Surrogate-model predictions

According to ML-HSE06, a complex of a vacancy on the S sublattice and Sc substituting for W at nearest-neighbour separation in 2H-WS2 (P63/mmc) (remark: shallow levels aren't counted) has a transition level above valence band (-1/-2) of 0.59 eV. At the ML-HSE06 level, Br at a N site next to a Hf_Si substitution in β-Si3N4 shows a binding energy of the pair in charge state +1 of 0.9 eV.